Al₇N₈Y (Cm), C incorporated on the N sublattice (C_N), Δμ at the growth limit of lowest defect ΔH_f | ML-r²SCAN with HSE06 band edges (remark: further charges may be stable) | formation energy with Fermi level in mid gap 1.18 eV
AgLaSi (P6₃mc), (101̄0) surface plane | ML-r2SCAN | surface energy 1.28 J/m²
film of orthorhombic K₂PtS₂ (011) on cubic SiGe (110) | ML-r²SCAN+rVV10 with HSE06 band edges | valence offset (film less substrate) -0.76 eV
F₆SnSr₂ (P4₂/mnm) | ML-r²SCAN+U, with HSE06's ε∞ | static permittivity 11.6
BaRb₂Te₄Th (P2/m) | ML-r²SCAN+rVV10 | mean electron mass 0.70 electron masses
Be₃N₆P₂Zn (P1) | ML-DD-RSH-CAM with spin-orbit coupling | estimated band gap 6.52 eV
In₀.₈₇₅Al₀.₁₂₅As–In₀.₇₅Al₀.₂₅As₀.₅₆₂₅Sb₀.₄₃₇₅ heterointerface (substrate: In₀.₆₂₅Al₀.₃₇₅As(001)) | ML-HSE06+SOC (remark: this method failed a lab check) | hole barrier from the first layer into the second -0.45 eV
Hf₃Mo/HfO₂, with 4.5 O/nm² at the interface | ML-r2SCAN (remark: a learned potential made the glass; this method failed a lab check) | effective work function 3.54 eV
AsBaCl (R3̄m) | ML-r²SCAN+rVV10 | shear modulus 15.9 GPa
TiN (001)/CaMoO₄ (001) (scheelite type) interface | ML-r²SCAN+rVV10 (remark: this method failed a lab check) | work of separation 0.91 J/m²
GaSbSn₂ (P1) | ML-r2SCAN | resistivity at 300 K 44.7 μΩ cm
KSc₂ (P6₃/mmc) | ML-r2SCAN | resistivity at 300 K 94 μΩ cm
C6H6N2O2S (P21/c) | ML-r²SCAN+rVV10 | mean electron mass 5.6 electron masses
Al₂₀CaPd₅Zr₃ (I4/mmm) | ML-r2SCAN | estimated band gap 0.00 eV
amorphous Hf42Si26Sn23Al9 oxide | ML-r2SCAN (remark: a learned potential made the glass) | static dielectric constant 12.1
Ni (111)/MgTiO₃ (101̄4) (ilmenite type) interface | ML-r²SCAN+rVV10 with HSE06 band edges | electron barrier 1.27 eV